Values estimated by a neural network for real and hypothetical materials (not calculations):

ML-r2SCAN+rVV10 run on Sn₂SrYS₄ (#10) finished: daylight through a 10 nm film = 58.7 %
ML-r2SCAN+rVV10 with HSE06 band edges run on cubic BaSnO₃(100) on a cubic Ge(100) substrate, fit 3 finished: conduction offset (film less substrate) = -1.04 eV
ML-r2SCAN+rVV10 run on Na₂Mg₃Te₄ (#72) finished: density = 3.69 g/cm³
ML-r2SCAN+rVV10 run on Ba2YInSe5 (Cmc21), (010) surface finished: tensile surface stress averaged over directions = 0.27 N/m